Calculated results with some random noise added

diamond, Al on the C sublattice with one B atom in place of a host C atom as its nearest neighbour by approximate HSE06 => transition level for 0/-1 relative to the VBM 2.14 eV
beta-Si3N4, B substituting for Si next to B substituting for Si by approximate HSE06 => complex binding energy, B_Si(-1) + B_Si(-1) → B_Si–B_Si(-2) -0.75 eV
orthorhombic NiSi (Pnma, orthorhombic), vanadium–vacancy pair moving on the nickel sublattice, orthorhombic by approximate r²SCAN (remark: The search reached its limit of time before it had tried every likely hop, so a lower path is likelier than usual) => energy barrier for migration along [0 1 0] 1.96 eV
β-Ga2O3, Zn_Ga substitutional defect as a nearest neighbour of Al on the Ga sublattice by approximate HSE06 => defect-pair binding energy for Al_Ga(0) + Zn_Ga(-1) → Al_Ga–Zn_Ga(-1) -0.52 eV
wurtzite ZnO (P63mc), Ga on Zn's site next to N on O's site by approximate HSE06 => complex binding energy with E_F at mid-gap 0.74 eV
α-quartz GeO2, Al-on-Ge substitution and Si occupying one Ge site on neighbouring sites by approximate HSE06 => binding energy (positive if they attract) (Al_Ge(0) + Si_Ge(0) → Al_Ge–Si_Ge(0)) 0.19 eV
alpha-Al2O3 (R-3c), F_O-O_i pair by approximate HSE06 (remark: F_O–O_i(-1) has rearranged away from the named sites) => binding energy (positive if they attract) (F_O(+1) + O_i(-2) → F_O–O_i(-1)) 3.83 eV
Si-I, vacant Si site beside Se in place of one Si atom by approximate HSE06 => energy gain upon Se_Si(0) + v_Si(-1) → Se_Si–v_Si(-1) 2.46 eV